Estimates for ideal, clean interfaces

| crystal | method | work of separation [J m-2] |
|---|---|---|
| tetragonal MoSi₂(001) on tetragonal Ba₂Nb₅O₉(001) | ML-r2SCAN+rVV10 | 1.3 |
| tetragonal Ta₃B₂(100) on cubic Mo(100) | ML-r2SCAN+rVV10 | 6.5 |